## Na2S·5H2O [Cmcm]
ML-r2SCAN+rVV10 results
hole mass: 6.3 m_e

## Li3Sm(PO4)2 [P21/m]
ML-r2SCAN meta-GGA results
hole mass: 5.4 m_e

## Ca6HI2N3 [P-3m1]
ML-r2SCAN meta-GGA results
hole mass: 7.7 m_e

## As2O5PtSr [P2_1/c]
ML-r2SCAN meta-GGA results
hole mass: 2.77 m_e

## HfLa2MgO6 [P6_3]
ML-r2SCAN meta-GGA results
hole mass: 2.56 m_e

## dirubidium molybdate [C2/m]
ML-r2SCAN meta-GGA results
hole mass: 6.7 m_e

## barium hexafluoroiridate(IV) [P2_1]
ML-r2SCAN+U results
hole mass: 20.1 m_e

## CaIn2Se4 [Cmcm]
ML-r2SCAN meta-GGA results
hole mass: 0.93 m_e

## F36H34N2 [P-1]
ML-r2SCAN+rVV10 results
hole mass: 31.1 m_e

## CaIrF6 [R-3]
ML-r2SCAN meta-GGA results
hole mass: 16.8 m_e

## C18H13FO2 [Pca2_1]
ML-r2SCAN+rVV10 results
hole mass: 8.7 m_e

## Ga2S4Sn [C2/m]
ML-HSE06 with spin-orbit coupling where it matters, averaged at 300 K, over all directions results
mean hole mass in HSE06: 0.39 mₑ

## Ta2O3(OH)4·5H2O [C2]
ML-r2SCAN+rVV10 results
hole mass: 5.3 m_e

## Ca14CrMo3O23Sm2 [P2_1]
ML-r2SCAN+U results
hole mass: 15.8 m_e

## HgNpO2(TeO3)2 [C2/m]
ML-r2SCAN+rVV10 results
hole mass: 16.7 m_e

## orthorhombic scandium tungstate
ML-r2SCAN meta-GGA results
hole mass: 7.9 m_e

## AlGe3N10Pr5 [P-1]
ML-r2SCAN meta-GGA results
hole mass: 1.55 m_e

## BrClCsLi [Cmcm]
ML-r2SCAN+rVV10 results
hole mass: 2.32 m_e

## AuFrS [Cmcm]
ML-r2SCAN+rVV10 results
hole mass: 0.86 m_e

## BaO7Rb2Ta2 [I4/mmm]
ML-r2SCAN meta-GGA results
hole mass: 3.8 m_e

## Cu2ZnGeTe4 [I-42m]
ML-r2SCAN meta-GGA results
hole mass: 0.44 m_e

## AlS6Tm3 [P2]
ML-r2SCAN+rVV10 results
hole mass: 0.98 m_e

## O4SSc2SeY2 [I4/mmm]
ML-r2SCAN meta-GGA results
hole mass: 0.67 m_e

## Ca2MgPo2H5Rh [P2]
ML-r2SCAN meta-GGA results
hole mass: 0.59 m_e